# Properties predicted by machine learning

Mg2In2S5 [C2] was studied in ML-DFT (r2SCAN), where its bulk modulus B equals 39 GPa.
Within ML-r2SCAN+rVV10, the (201) surface of Ti2Hg [Pnma] is found to have a surface formation energy of 1.9 J m⁻².
Within ML-r2SCAN with HSE06's shift, As-S-In-Te glass (28 at.% S, 15 at.% In and 14 at.% Te, balance As) (remark: a learned potential made the glass; this method failed a lab check) is found to have a predicted Tauc optical gap of 1.0 eV.
Within ML-DFT (r2SCAN), the (2-1-14) surface of BiSnSbO6 [P-31c] is found to have a surface formation energy of 0.9 J m⁻².
Within ML-DFT (r2SCAN), a LaB₆/Ga₂AsP (110) Schottky junction is found to have a specific interfacial energy of 1.3 J m⁻².
Te-Ga-Si glass (19 at.% Ga and 11 at.% Si, balance Te) was studied in ML-DFT (r2SCAN) (remark: a learned potential made the glass), where its low-frequency dielectric constant equals 17.
the La₀.₅Bi₀.₅ScO₃–Ba₀.₅Pb₀.₅Hf₀.₇₅Sn₀.₂₅O₃ heterointerface, (001) orientation, at the in-plane lattice constant of SrTiO₃ was studied in an ML model of a dielectric-dependent hybrid + spin-orbit coupling (remark: this method failed a lab check), where its valence band step from Ba₀.₅Pb₀.₅Hf₀.₇₅Sn₀.₂₅O₃ to La₀.₅Bi₀.₅ScO₃ equals 0.6 eV.
single-layer PtSe₂ supported on HfSiS was studied in ML-r2SCAN+rVV10, where its energy per unit area to separate the interface into unrelaxed slabs equals 0.3 J m⁻².